crystal; space group; system; functional; remark; result
K2Ag; P63/mmc; (10-12) surface; ML-r²SCAN; -; workfunction 2.25 eV
Ag2BaS2(0001) on top of InAs(110); -; -; ML-r2SCAN+rVV10; this method failed a lab check; work of separation 0.63 J m-2
Fe7Ga; I4/mmm; (001) surface; ML-RPBE; -; adsorption energy of atomic nitrogen at the GGA-RPBE level -1.12 eV
interface of MgSSe (75% Se) with Hg0.1875Zn0.8125Se0.25Te0.75, pseudomorphic on GaSb(001); -; -; ML-HSE06 with spin–orbit coupling; this method failed a lab check; conduction-band edge of the second layer above that of the first layer -0.51 eV
interface of GaAsSb (68.75% Sb) with In0.25Al0.6875Ga0.0625As, pseudomorphic on InP(110); -; -; ML-HSE06 with spin–orbit coupling; this method failed a lab check; conduction-band edge of the second layer above that of the first layer 0.04 eV
N-terminated diamond(110) with a LaPt5 overlayer; -; -; ML-r2SCAN with HSE06 band edges; this method failed a lab check; electron Schottky barrier 2.66 eV
orthorhombic Ca2ZnZrS5; Cmc2_1, no. 36; -; ML-r²SCAN; -; formation enthalpy -1.86 eV atom⁻¹
monoclinic AgSbSe2(10-1); P2/m, no. 10; -; ML-r2SCAN+rVV10; -; workfunction 4.78 eV
monoclinic Rb2Se(010); C2/c, no. 15; -; ML-r²SCAN; -; γ_surf 0.21 J m-2
triclinic K2Rb4Sb3As6Cl3(1-10); P1, no. 1; -; ML-r2SCAN+rVV10; -; ionization potential 3.96 eV
tetragonal LiCdInP2(103); P-4m2, no. 115; -; ML-r²SCAN; -; ionization potential 4.76 eV
Te0.63Nb0.37O2.185 glass; -; -; ML-r2SCAN+rVV10; a learned potential made the glass; Young's modulus 55 GPa
hexagonal Lu6Co9C7; P6_322, no. 182; -; ML-r²SCAN; -; estimated Eg 0.00 eV
SiO2/HfO2 (amorphous, oxide dipole layer with Gd/Dy = 75/25); -; -; ML-r²SCAN; "a learned potential made the glass; this method failed a lab check; the HfO2 is largely crystalline"; ΔVT -0.432 V
trigonal Ta2CSe2; P-3m1, no. 164; C_Ta + Ta_C antisite pair, charge: 0; ML-r²SCAN; -; energy cost of swapping two nearby atoms 9.49 eV
ZrSiSe contact to HfSe2 monolayer; -; -; ML-r2SCAN+rVV10; -; ideal work of separation (unrelaxed) 0.26 J m-2
monolayer α-In2Se3 (tetrahedral In down) on Pd(100); -; -; ML-r2SCAN+rVV10 with HSE06 band edges; this method failed a lab check; electron Schottky barrier 0.42 eV
O-terminated diamond(111) with a NiB overlayer; -; -; ML-r²SCAN; -; interface energy -3.57 J m-2
amorphous Si60Na25B15 oxynitride with 50% N; -; -; ML-r2SCAN with HSE06's shift; "a learned potential made the glass; this method failed a lab check"; estimated Tauc bandgap Eg 5.01 eV
K2Ti2O3Se2; C2/m; neutral Se vacancy, Se-rich; ML-r²SCAN; -; energy of formation 3.12 eV
InGaSb2(001) [zincblende (100)] deposited on RaF2(110); -; -; ML-r2SCAN+rVV10 with HSE06 band edges; -; valence-band edge of the film above that of the substrate 5.72 eV
La0.42Zr0.24Al0.23Si0.11O1.675 glass; -; -; ML-r2SCAN+rVV10; a learned potential made the glass; density 5.13 g cm⁻³
Sm0.8Ba0.2O1.4 gate dielectric on WSe2 monolayer; -; -; ML-r2SCAN with hybrid band edges; "a learned potential made the glass; this method failed a lab check; 4f levels left out"; electron tunneling barrier 2.60 eV
ZrSiSe contact to PdS2 monolayer; -; -; ML-r2SCAN+rVV10 with HSE06 band edges; this method failed a lab check; electron Schottky barrier 0.92 eV
tetragonal La4PdCu; P4/mcc, no. 124; -; ML-PBEsol; -; resistivity ρ at 300 K 138 micro-ohm cm
triclinic C14H26ZrO20S2; P-1, no. 2; -; ML-r2SCAN+U+rVV10; -; me* 10.7 m_e
CuBSe2(110) deposited on rhombohedral Y2O3(11-23); -; -; ML-r2SCAN+rVV10 with HSE06 band edges; -; valence-band edge of the film above that of the substrate 2.45 eV
orthorhombic CrV3O7; Pnna, no. 52; -; ML-r2SCAN+U; without LO-TO splitting; highest optical phonon frequency at Γ 758 cm^-1
monoclinic Ba2YSbO6; C2/m, no. 12; -; ML-r²SCAN; without LO-TO splitting; highest optical phonon frequency at Γ 763 cm^-1
rhombohedral Ti3MnCr4; R-3m, no. 166; -; ML-r²SCAN; -; shear modulus G 57 GPa
SrCaSi(100) deposited on BaTe2(112), fit 3; -; -; ML-r2SCAN+rVV10 with HSE06 band edges; -; valence-band edge of the film above that of the substrate 0.42 eV
trigonal Pt3NbAl2(11-20); P-3m1, no. 164; -; ML-RPBE; -; adsorption energy of atomic nitrogen at the GGA-RPBE level -1.05 eV